Machine-learning estimates, not calculations

Ni(111) on a NbO(110) (niobium monoxide type) substrate by ML-estimated r2SCAN+rVV10 (remark: this method has passed no lab check, and failed one on pairs that react) -> separation work 3.3 J m⁻²
monoclinic CoGe(110) grown on C-type Lu2Si2O7(010) by ML-estimated r2SCAN+rVV10 (remark: this method failed a lab check: work of separation) -> ideal work of separation (W_sep) 1.1 J m⁻²
tetragonal CoPt(001) grown on orthorhombic Rh2S3(100) by ML-estimated r2SCAN+rVV10 (remark: this method failed a lab check: work of separation) -> ideal work of separation (W_sep) 2.7 J m⁻²
Sr(001) on a B-terminated YB2(0001) (aluminium diboride type) substrate by ML-estimated r2SCAN+rVV10 (remark: this method has passed no lab check, and failed one on pairs that react) -> separation work 2.9 J m⁻²
Pm-3m NdHg(110) on C2/m Sc2Si2O7(110) by ML-estimated r2SCAN+rVV10 (remark: this method failed a lab check: work of separation) -> ideal work of separation (W_sep) 1 J m⁻²
cubic MgSe(100) grown on B1 NaH(100) by ML-estimated r2SCAN+rVV10 -> ideal work of separation (W_sep) 0.4 J m⁻²
cubic ScPd3(100) grown on orthorhombic V6Si5(010) by ML-estimated r2SCAN+rVV10 -> ideal work of separation (W_sep) 3.9 J m⁻²
hexagonal MnBi(10-10) grown on orthorhombic LaLuO3(100) by ML-estimated r2SCAN+rVV10 (remark: this method failed a lab check: work of separation) -> ideal work of separation (W_sep) 1.2 J m⁻²
palmierite-type Ba3V2O8(01-12) grown on rhombohedral BaTiO3(11-20) by ML-estimated r2SCAN+rVV10 -> ideal work of separation (W_sep) 1.1 J m⁻²
CsCl-type TbMg(110) grown on tetragonal Cu2ZnGeS4(001) by ML-estimated r2SCAN+rVV10 (remark: this method failed a lab check: work of separation) -> ideal work of separation (W_sep) 2.5 J m⁻²
hexagonal MoC(11-20) grown on rhombohedral NiS(10-11) by ML-estimated r2SCAN+rVV10 -> ideal work of separation (W_sep) 3.3 J m⁻²
Fd-3m ZnRh2O4(110) on P63/mmc BN(0001) by ML-estimated r2SCAN+rVV10 -> ideal work of separation (W_sep) 0.8 J m⁻²
Pnma Ni2Si(001) on P63/mmc Lu(10-11) by ML-estimated r2SCAN+rVV10 -> ideal work of separation (W_sep) 4.1 J m⁻²
Pm-3m TmMg(110) on Fm-3m ThP(100) by ML-estimated r2SCAN+rVV10 -> ideal work of separation (W_sep) 1.8 J m⁻²
β-Ta2N(10-10) grown on NaCl-type NaI(100) by ML-estimated r2SCAN+rVV10 (remark: this method failed a lab check: work of separation) -> ideal work of separation (W_sep) 0.7 J m⁻²
B2 NdCd(100) grown on tetragonal Sn(110) by ML-estimated r2SCAN+rVV10 -> ideal work of separation (W_sep) 2.2 J m⁻²
Sb(0001) on a WO2(100) (tugarinovite type) substrate by ML-estimated r2SCAN+rVV10 (remark: this method has passed no lab check, and failed one on pairs that react) -> separation work 0.7 J m⁻²
tetragonal TmOI(001) grown on rhombohedral CdCN2(11-20) by ML-estimated r2SCAN+rVV10 -> ideal work of separation (W_sep) 0.3 J m⁻²
P-6m2 WC(10-11) on R-3m Sr3V2O8(01-12) by ML-estimated r2SCAN+rVV10 (remark: this method failed a lab check: work of separation) -> ideal work of separation (W_sep) 1.4 J m⁻²
P63/mmc Ti(0001) on P-3m1 Nd2O2S(0001) by ML-estimated r2SCAN+rVV10 (remark: this method failed a lab check: work of separation) -> ideal work of separation (W_sep) 2.2 J m⁻²
orthorhombic Nb5B6(010) grown on monoclinic HfO2(11-1) by ML-estimated r2SCAN+rVV10 (remark: this method failed a lab check: work of separation) -> ideal work of separation (W_sep) 2.4 J m⁻²
face-centered cubic Pd(111) grown on cubic RbAu(100) by ML-estimated r2SCAN+rVV10 (remark: this method failed a lab check: work of separation) -> ideal work of separation (W_sep) 1.6 J m⁻²
cubic Mo3Ge(111) grown on rhombohedral NaHoS2(0001) by ML-estimated r2SCAN+rVV10 (remark: this method failed a lab check: work of separation) -> ideal work of separation (W_sep) 1.4 J m⁻²
CrSi2-type TaGe2(10-10) grown on face-centered cubic Pt(111) by ML-estimated r2SCAN+rVV10 -> ideal work of separation (W_sep) 4.1 J m⁻²
orthorhombic CuTe(001) grown on FeB-type TiB(001) by ML-estimated r2SCAN+rVV10 -> ideal work of separation (W_sep) 1.5 J m⁻²
P63/mmc Sr(10-11) on Pmc21 InGaN2(100) [wurtzite (11-20)] by ML-estimated r2SCAN+rVV10 (remark: this method failed a lab check: work of separation) -> ideal work of separation (W_sep) 2.3 J m⁻²
cubic YB12(100) grown on anosovite-type Ta3N5(110) by ML-estimated r2SCAN+rVV10 (remark: this method failed a lab check: work of separation) -> ideal work of separation (W_sep) 2.2 J m⁻²
orthorhombic ThS2(001) grown on trigonal BaMg2Sb2(0001) by ML-estimated r2SCAN+rVV10 -> ideal work of separation (W_sep) 0.9 J m⁻²
orthorhombic YSi(111) grown on rhombohedral Zr3O(10-11) by ML-estimated r2SCAN+rVV10 -> ideal work of separation (W_sep) 2.4 J m⁻²
B2 ThTe(110) grown on cubic YMg(100) by ML-estimated r2SCAN+rVV10 -> ideal work of separation (W_sep) 1.8 J m⁻²
FeSi-type PdGa(110) grown on tetragonal TiAl(101) by ML-estimated r2SCAN+rVV10 -> ideal work of separation (W_sep) 3.3 J m⁻²
rhombohedral GeSb2Te4(0001) grown on tetragonal BaSe3(100) by ML-estimated r2SCAN+rVV10 -> ideal work of separation (W_sep) 0.3 J m⁻²